Cs24H42As2F2Pd [No. 2]
functional: ML-r2SCAN+rVV10
E_form: -0.45 eV per atom